Surrogate-model predictions

| compound | method | remark | work of separation W_sep [J m⁻²] |
|---|---|---|---|
| diiron boride (001)/cubic carbon(100) stack | ML-r²SCAN+rVV10 | this method failed a lab check: work of separation | 5.3 |
| Pmmn RuB2(100) on P42/mnm ZnF2(100) | ML-r²SCAN+rVV10 | this method failed a lab check: work of separation | 1.29 |